At the ML-DFT (r2SCAN) level, rhombohedral Y8Si3AsS4 (R-3m) shows a minimum unscreened plasma frequency of 2.96 eV. According to ML-DFT (r2SCAN), trigonal TiZr3Sb4 (P3m1) has a reflectivity at 650 nm of 47.4 %. At the ML-DFT (r2SCAN) level, Hf4AlSnC2 (P-6m2) shows an A^U of 0.0251. At the ML-r²SCAN with spin–orbit coupling level, RbAc(SO4)2 (R-3) shows a conduction-band spin-splitting constant α of 0.0000 eV Å. At the ML-DFT (r2SCAN) level, hexagonal CuBa (P63/mmc) shows an elastic tensor component C13 of 9 GPa. According to ML-r²SCAN, of the electrons alone, at long wavelengths, rhombohedral Hf7Ca2O16 (R-3) has an optical anisotropy Δn of 0.027. According to ML-DFT (r2SCAN), a neutral Ag vacancy in orthorhombic Ag10Ga4In6Sr5 (Cmmm) (Ag-rich conditions) has a change in net magnetisation of 0.00 μ_B. According to ML-DFT (r2SCAN), hexagonal Sr3PuIn3Si2Pt2 (P-6) has an elastic tensor component C44 of 40.2 GPa.